AlW7 [No. 123] was studied in ML-r²SCAN, where its predicted band-gap energy equals 0.00 eV. TiVNO7 [No. 33] was studied in ML-r²SCAN+rVV10, where its predicted band-gap energy equals 2.39 eV. Ca2Cu3Ga2 [No. 12] was studied in ML-r²SCAN, where its predicted band-gap energy equals 0.00 eV. Within ML-r²SCAN, Zn2NiC [Amm2] is found to have a predicted band-gap energy of 0.00 eV.